At the ML-r²SCAN level, the Hf2 O2 Pb1(112) surface (space group I4/mmm, #139) shows an electron work function of 3.79 eV. According to ML-HSE06+SOC, the GaAs$_{1-x}$P$_{x}$ (x = 0.5625)/Si$_{1-x}$Ge$_{x}$ (x = 0.28125) heterojunction (substrate: Ge(110)) (remark: this method failed a lab check) has a conduction band offset of Si$_{0.71875}$Ge$_{0.28125}$ with respect to GaAs$_{0.4375}$P$_{0.5625}$ of -0.45 eV. According to ML-r²SCAN, Ge and Hf on each other's sites in HfGe2 (space group Fddd) (charge: 0) has an energy cost of swapping two nearby atoms of 3.73 eV. At the ML-HSE level, Cr1 S4 Ti2 (space group C2/m, #12) shows a predicted energy gap of 0.08 eV. According to ML-r²SCAN, the B1 Ni4 Sr1(110) surface (space group Imma, #74) has a surface energy of 1.48 J/m2. According to ML-r²SCAN, Ho3MgAg3Au14 (space group R32) has a bulk elastic modulus of 118 GPa. At the ML-r²SCAN level, Ag1 Mg2 Pd5 Sc8 Si1 (space group Cmmm, #65) shows a plasma frequency ω$_{p}$ of 3.32 eV. At the ML-r2SCAN with HSE06 band edges level, Mn vacancy in Mn2Hf3S8 (space group C2/m) (remark: further charges may be stable) shows a charge-state transition level (0/1-) referenced to the VBM of 0.28 eV. At the ML-r2SCAN+rVV10 level, a neutral vacancy on the S sublattice in Ni2 S4 Sr1 (space group P2$_{1}$/m, #11) (S-rich conditions) shows a ΔE$_{f}$ of 1.20 eV. At the ML-r²SCAN level, a neutral vacancy on the S sublattice in As2 K14 Pd7 S23 (space group P$\bar{4}$2$_{1}$c, #114) (S-rich conditions) shows a ΔE$_{f}$ of 0.54 eV. At the ML-r²SCAN level, the Cr1 Ni14 W1(110) surface (space group P4/mmm, #123) shows a surface energy of 2.54 J/m2. According to ML-r2SCAN+rVV10, Cs1 Ge1 S3 Tl1 (space group R3m, #160) has an electron effective mass of 1.03 m_e.